Estimates from a network trained on simulations for real and hypothetical materials

- Al3Be3MgP3Te4 (P1, no. 1): ML-r2SCAN meta-GGA average electron effective mass 0.41 mₑ
- FH5N6O (P2_1, no. 4): ML-r²SCAN+rVV10 average electron effective mass 6.5 mₑ
- N4SrU2 (Fd-3m, no. 227): ML-r2SCAN meta-GGA average electron effective mass 2.47 mₑ
- O6ScTaTi (P4_2nm, no. 102): ML-r2SCAN meta-GGA average electron effective mass 2.46 mₑ
- SrYb(CN2)Br2 (Cm): ML-r2SCAN meta-GGA average electron effective mass 0.55 mₑ
- Pb4Sb2Te7 (R-3m, no. 166): ML-r²SCAN+rVV10 average electron effective mass 0.205 mₑ
- Ga2InNa3O6 (C2/m, no. 12): ML-r2SCAN meta-GGA average electron effective mass 0.32 mₑ
- Ag5Br6Cu5F9 (Cc, no. 9): ML-r2SCAN meta-GGA average electron effective mass 18.0 mₑ
- F5KSn2 (Pnma, no. 62): ML-r2SCAN meta-GGA average electron effective mass 1.02 mₑ
- Cd9Cu3Si4O20 (P21/c): ML-r2SCAN meta-GGA average electron effective mass 3.6 mₑ
- BaCa3S4 (P6_3/mmc, no. 194): ML-r²SCAN+rVV10 average electron effective mass 0.54 mₑ
- NiWSiO6 (P2/m): ML-r²SCAN+U average electron effective mass 2.38 mₑ
- CuS3SnY (P2_1, no. 4): ML-r²SCAN+rVV10 average electron effective mass 0.69 mₑ
- At2O7Se2 (I-4, no. 82): ML-r2SCAN meta-GGA average electron effective mass 1.16 mₑ
- BaPdPtO6 (P312): ML-r2SCAN meta-GGA average electron effective mass 7.3 mₑ
- Na7PaV2Br15 (P-1): ML-r²SCAN+U+rVV10 average electron effective mass 26.0 mₑ
- AlNaO4Si (P2_13, no. 198): ML-r2SCAN meta-GGA average electron effective mass 0.50 mₑ
- BaPdCl4 (Pbcn): ML-r²SCAN+U+rVV10 average electron effective mass 2.16 mₑ
- Br6GaNaSn2 (R3, no. 146): ML-r²SCAN+rVV10 average electron effective mass 1.01 mₑ
- Al3BiGe2O10 (C2/c, no. 15): ML-r2SCAN meta-GGA average electron effective mass 1.08 mₑ
- P3Se12Ti2V (R-3c, no. 167): ML-r²SCAN+U average electron effective mass 5.2 mₑ
- Cs2Np3TlO9 (P63/mcm): ML-r2SCAN meta-GGA average electron effective mass 9.6 mₑ
- CuGe11H9IN3O (P-1, no. 2): ML-r²SCAN+rVV10 average electron effective mass 0.81 mₑ
- Cu2F18Ta2Xe (P31m, no. 157): ML-r²SCAN+rVV10 average electron effective mass 7.7 mₑ
- Au32SeS15 (P-43m): ML-r2SCAN meta-GGA average electron effective mass 0.40 mₑ
- K2LaBiO4 (P2/m): ML-r2SCAN meta-GGA average electron effective mass 0.60 mₑ
- Cs2Mo6S8Se5Th3 (R-3, no. 148): ML-r²SCAN+rVV10 average electron effective mass 2.9 mₑ
- NaScTe2 (R-3m, no. 166): ML-r²SCAN+rVV10 average electron effective mass 0.65 mₑ
- GeN5ScZr2 (C2/m, no. 12): ML-r²SCAN+rVV10 average electron effective mass 0.56 mₑ
- CdMgO6Te2 (C2/c, no. 15): ML-r2SCAN meta-GGA average electron effective mass 1.85 mₑ
- V3H24C9N2ClO15 (Pc, no. 7): ML-r²SCAN+rVV10 average electron effective mass 23.9 mₑ
- Cl6Gd2Np (P4_2/mnm, no. 136): ML-r²SCAN+rVV10 average electron effective mass 7.3 mₑ